Within ML-DFT (PBEsol), Y16Pt7Ge8 (space group Pm, #6) is found to have an E of 104 GPa.